Machine-learning estimates, not calculations

Compound; Theory; Work of separation [J/m²]
tetragonal K2PtCl4(001) on top of monoclinic HfZrO4(001) [ferroelectric hafnia (100)]; ML-r2SCAN+rVV10; 0.31